Estimates from a network trained on simulations for real and hypothetical materials (not calculations):

GaN(0001) covered by RhBi₂ by ML-r²SCAN with HSE06 band edges (remark: this method failed a lab check) => electron barrier 0.60 eV
glassy Hf₀.₇₁Si₀.₁₆Al₀.₁₃O₁.₉₃₅ by ML-r²SCAN+rVV10 (remark: a learned potential made the glass) => formation energy -3.54 eV/atom
Al₀.₂₅Ga₀.₇₅As₀.₄₃₇₅P₀.₅₆₂₅/AlAs heterojunction on a (001) GaAs substrate by ML-HSE06+SOC (remark: this method failed a lab check) => electron barrier from the first layer into the second -0.10 eV
GaSb/InₓAl₁₋ₓSb (x = 0.5625) heterojunction on a (001) InSb substrate by ML-HSE06+SOC (remark: this method failed a lab check) => electron barrier from the first layer into the second 0.54 eV
Sr₆ScAl(BO₃)₆ in R3̄, Pt_{Al}, at the allowed chemical potentials that minimize its formation energy by ML-r²SCAN with HSE06 band edges (remark: further charges may be stable) => formation energy with Fermi level in mid gap 0.85 eV
K2BaI4 in C2/m, (100) surface by ML-r²SCAN+rVV10 => surface energy 0.16 J/m2
film of tetragonal Ta₂Ni(110) on hexagonal Sr(0001) by ML-r²SCAN+rVV10 (remark: this method failed a lab check) => work of separation 2.31 J/m²
Ag₅Au₂Tl₅(SO₄)₁₂(101̄) slab in P2/m by ML-r2SCAN meta-GGA => surface energy 0.24 J/m2
ZrNbF6 in R-3m by ML-r²SCAN+U and HSE06 => static dielectric constant 5.30
copper zinc molybdenum sulfide (Cu₁₆ZnMo₇S₃₂) in P1 by ML-r2SCAN meta-GGA => predicted band gap 0.05 eV
Hg₀.₂₅Zn₀.₇₅S₀.₉₃₇₅Te₀.₀₆₂₅/AlₓGa₁₋ₓAs (x = 0.875) heterojunction on a (001) InP substrate by ML-HSE06+SOC (remark: this method failed a lab check) => hole barrier from the first layer into the second -0.46 eV
beta-Co, dilute Ru dopant by ML-r2SCAN meta-GGA => heat of solution from its element 0.75 eV
indium bismuth phosphide (In₃₂BiP₃₁) in P4̄3m, In_{P} by ML-HSE06 hybrid DFT (remark: further charges may be stable) => transition level above valence band (+1/0) 0.55 eV
β-Lu₂O₃/β-Al₁.₂₅In₀.₂₅Ga₀.₅O₃ heterojunction on a (001) β-AlIn₀.₂₅Ga₀.₇₅O₃ substrate by an ML model of a dielectric-dependent hybrid+SOC (remark: this method failed a lab check) => electron barrier from the first layer into the second -1.06 eV
intermetallic ZnFe₈ in I4/mmm, neutral V_{Fe}, iron-rich environment by ML-r2SCAN meta-GGA => formation energy 1.43 eV
Ni₅Te₇O₂₆ in C2/m by ML-r²SCAN+U+rVV10 => formation energy -1.14 eV/atom